Estimates for ideal, clean interfaces

P63/mmc C(0001) on P63/mmc Ti(0001) was studied in ML-predicted r2SCAN+rVV10, where its ideal work of separation (W_sep) equals 2 J m⁻².

Within ML-predicted r2SCAN+rVV10, R-3m LiPb(10-11) on R-3m KLaO2(10-14) (remark: this method failed a lab check: work of separation) is found to have an ideal work of separation (W_sep) of 0.7 J m⁻².